Machine-learning estimates, not calculations

Cmc21 Rb2Se3(110) on R-3 YI3(0001) by ML-estimated r²SCAN+rVV10 → work of separation (WoS) 0.17 J/m²
ZnO(112̄0) (P6₃mc)/ZrS₃(001) (P2₁/m) by ML-estimated r²SCAN+rVV10 → work of separation (WoS) 0.37 J/m²
TcP₃(100) (Pnma)/4H SiC(0001)A by ML-estimated r²SCAN+rVV10 → work of separation (WoS) 3.49 J/m²
TiSe₂(0001) (P3̄m1)/GaN(110) (F4̄3m) by ML-estimated r²SCAN+rVV10 (remark: this method failed a lab check: work of separation) → work of separation (WoS) 0.48 J/m²
Cu₂GeSe₃(010) (Cc)/SrN₂O₆(110) (Pa3̄) by ML-estimated r²SCAN+rVV10 → work of separation (WoS) 0.22 J/m²
TaVO₅(100) (Pnma)/InPO₄(010) (Cmcm) by ML-estimated r²SCAN+rVV10 → work of separation (WoS) 1.36 J/m²
Cd(0001) (P6₃/mmc)/Nb₃Au(100) (Pm3̄n) by ML-estimated r²SCAN+rVV10 → work of separation (WoS) 2.4 J/m²
P4/nmm NaMgAs(101) on Ima2 Sr2In2O5(100) by ML-estimated r²SCAN+rVV10 → work of separation (WoS) 2.62 J/m²
AlPO₄(101̄2) (berlinite type) with a RuAl(110) overlayer by ML-estimated r²SCAN+rVV10 (remark: this method failed a lab check: a work of adhesion's change between two substrates) → interfacial cleavage energy 0.92 J/m²
PtCoO₂(0001) (R3̄m)/CaAg(111) (Cmcm) by ML-estimated r²SCAN+rVV10 → work of separation (WoS) 4.28 J/m²
Ti₂AlC(0001) (P6₃/mmc)/GaN(110) (F4̄3m) by ML-estimated r²SCAN+rVV10 (remark: this method failed a lab check: work of separation) → work of separation (WoS) 3.59 J/m²
MoB(112) (α-MoB type) with a Pb(111) overlayer by ML-estimated r²SCAN+rVV10 (remark: this method has passed no lab check, and failed one on pairs that react) → interfacial cleavage energy 1.73 J/m²
Nb₅Se₄(110) (I4/m)/Ag₂GeO₃(001) (P2₁2₁2₁) by ML-estimated r²SCAN+rVV10 (remark: this method failed a lab check: work of separation) → work of separation (WoS) 1.45 J/m²
Nb₄N₅(001) (I4/m)/MgWO₄(010) (P2/c) by ML-estimated r²SCAN+rVV10 (remark: this method failed a lab check: work of separation) → work of separation (WoS) 1.25 J/m²
Fd-3m YRh2(110) on P21/c Pd7Se2(001) by ML-estimated r²SCAN+rVV10 → work of separation (WoS) 3.4 J/m²
P-62m TaN(10-10) on P42/mnm TaO2(100) by ML-estimated r²SCAN+rVV10 → work of separation (WoS) 4.09 J/m²
CdSe(110) (F4̄3m)/RbCl(100) (Fm3̄m) by ML-estimated r²SCAN+rVV10 → work of separation (WoS) 0.22 J/m²
Ir₂Si(100) (Pnma)/Bi₂O₃(101̄) (P2₁/c) by ML-estimated r²SCAN+rVV10 (remark: this method failed a lab check: work of separation) → work of separation (WoS) 1.06 J/m²
Im-3m Ta(110) on Fm-3m DyH2(111) by ML-estimated r²SCAN+rVV10 → work of separation (WoS) 2.53 J/m²
SrGeTeO₆(112̄0) (P312)/CdCN₂(011̄2) (R3̄m) by ML-estimated r²SCAN+rVV10 → work of separation (WoS) 0.98 J/m²
HfSiS(001) (P4/nmm)/Ca₂Si(001) (Pnma) by ML-estimated r²SCAN+rVV10 (remark: this method failed a lab check: work of separation) → work of separation (WoS) 0.79 J/m²
TiSi₂(010) (Fddd)/BaMg₂Bi₂(0001) (P3̄m1) by ML-estimated r²SCAN+rVV10 (remark: this method failed a lab check: work of separation) → work of separation (WoS) 1.57 J/m²
CoPt(100) (P4/mmm)/CdBr₂(0001) (P6₃mc) by ML-estimated r²SCAN+rVV10 (remark: this method failed a lab check: work of separation) → work of separation (WoS) 0.56 J/m²
Zr₂Se(100) (Pnnm)/CaZn₂P₂(0001) (P3̄m1) by ML-estimated r²SCAN+rVV10 (remark: this method failed a lab check: work of separation) → work of separation (WoS) 1.06 J/m²